Estimated by a model fitted to DFT

P21/c MoO2(10-1) on P42/mnm ZnF2(101); surrogate r2SCAN+rVV10 (remark: this method failed a lab check: work of separation); work of interfacial separation 2.26 J m⁻²
lanthanum(0001) (P63/mmc)/boron nitride (110) (F-43m); surrogate r2SCAN+rVV10 (remark: this method failed a lab check: work of separation); work of interfacial separation 1.62 J m⁻²